Mg2Ag9In (space group No. 123) by ML-r²SCAN → interband contribution to ε_2 at 0.5 eV 73
Ba3C3Te (space group No. 187) by ML-r²SCAN → highest figure of merit for piezoelectric energy harvesting 2.2 GPa
La2Ag (space group I4/mmm) by ML-r²SCAN → second-order elastic constant C13 30 GPa
Pd4Cu3Ge2 (space group No. 164) by ML-r²SCAN → lowest bare plasma energy over all polarisations 4.8 eV
La4PdBi3 (space group No. 25) by ML-r²SCAN → solar absorptance of an opaque sample 57 %
Mg4PdCu7 (space group No. 12) by ML-r²SCAN → CIELAB lightness 86
Ti5Re4Ni (space group No. 123) by ML-r²SCAN → solar absorptance of an opaque sample 39 %
Ra2CuHgO4 (space group No. 123) by ML-r²SCAN → density of states effective mass of holes 1.8 m0
ScAl2Co5Mo4 (space group No. 166) by ML-r²SCAN → average interband ε₂ between 800 and 2500 nm 45
BaSn3Te4 (space group Cmmm) by ML-r2SCAN+rVV10 → longitudinal speed of sound 3.4 km s⁻¹
C19H16N4O (space group No. 9) by ML-r2SCAN+rVV10 → estimated minimum direct energy gap 2.9 eV
Ta6GaC4 (space group No. 166) by ML-r²SCAN → c_v at 298 K 0.18 J g⁻¹ K⁻¹
Rb2Cu2MoPd2Au2O8 (space group R3m) by ML-r2SCAN + SOC → VB spin splitting 0.6 meV
La8Ir3Au4Se (space group No. 166) by ML-r2SCAN+rVV10 → CIELAB lightness 71
RbBaFeRu3P4 (space group No. 25) by ML-r²SCAN → energetic preference for ferromagnetism over the lowest-lying alternative ordering -34 meV per magnetic atom
CaNiAs2O7 (space group No. 2), (101) facet, from the bulk band edges by ML-HSE06 → CBM depth below vacuum 3.5 eV
La2OTeF2 (space group No. 176), at 300 kelvin by ML-r²SCAN → volumetric heat capacity at constant volume 1.9 MJ/(m³ K)
RbTaB2O6 (space group No. 31) by ML-r²SCAN → square of the maximum thickness-mode electromechanical coupling factor 1.5 %
Ta2Mn2CoAuC2 (space group No. 187) by ML-r²SCAN → density of states at the Fermi energy including spin-orbit interaction 0.41 per eV per atom
Rb4Tl2SeBr4 (space group No. 9) by ML-r2SCAN + SOC → VB spin splitting 9.4 meV
Ca4CoGa (space group No. 12) by ML-r²SCAN → CIELAB lightness 80
Sr4Sc4Nb4Zn7Sn10 (space group I4/mmm) by ML-r²SCAN → second-order elastic constant C66 60 GPa
AlFeCu3 (space group No. 12) by ML-r²SCAN → interband contribution to ε_2 at 1.25 eV 28
FePtAl2 (space group No. 123) by ML-r²SCAN → ħω_p (intraband, unscreened) 4.8 eV
MgNiAuCu (space group F-43m) by ML-r²SCAN → interband contribution to ε_2 at 1.25 eV 14
TeV2MoO6 (space group No. 146) by ML-r2SCAN+U shifted to the HSE06 gap → refractive index at 589 nm for light polarized along c 2.7
Sc2Cu2Si3 (space group No. 63) by ML-r²SCAN → density of electronic states at ε_F 0.23 per eV per atom
Ba2NiGa (space group No. 38) by ML-r2SCAN+rVV10 → interband contribution to ε_2 at 1.25 eV 20
Ca2MgInPt4 (space group No. 123) by ML-r²SCAN → interband contribution to ε_2 at 5 eV 5.7
KNF5 (space group No. 2), Sr_K center by ML-HSE06 (remark: further charges may be stable) → trap depth E_c − E_t (1+/0) 1.3 eV
K2BSO4F3 (space group No. 2), at 300 kelvin by ML-r²SCAN → wavenumber below which vibrational modes carry 50% of the heat current 45 1/cm
PdPtCuIn (space group No. 216) by ML-r²SCAN → interband contribution to ε_2 at 1 eV 10